## V₅Y₂Pr₃O₂₀ [#47]
ML-r2SCAN results
electron polaron stabilization energy: 234 meV

## BaRbF₃ [#15]
ML-r2SCAN results
electron polaron stabilization energy: 185 meV

## Ca8Be4Te2SeS3O6 [P-4m2]
ML-r2SCAN results
electron polaron stabilization energy: 88 meV

## VTi₂GaO₈ [#7]
ML-r2SCAN results
electron polaron stabilization energy: 301 meV

## ordered Ba₀.₂₅Sr₀.₇₅O [#65]
ML-r2SCAN results
electron polaron stabilization energy: 162 meV

## MgSrPF [#129]
ML-r2SCAN results
electron polaron stabilization energy: 63 meV

## Ta₈Lu₇LaO₃₂ [#5]
ML-r²SCAN+rVV10 and r²SCAN results
electron polaron stabilization energy: 349 meV

## Ag₂Ga₃In₃Te₄As₂P₂ [#1]
ML-r2SCAN results
electron polaron stabilization energy: 3 meV